## YInO3 (P63cm), (11-20) surface
ML-r2SCAN meta-GGA results
filled surface states above valence top: 0.30 eV

## hexagonal Fe1 In5 La3 (P-62m), neutral v(Fe), Fe-rich
ML-r2SCAN meta-GGA results
unrelaxed formation energy: 0.6 eV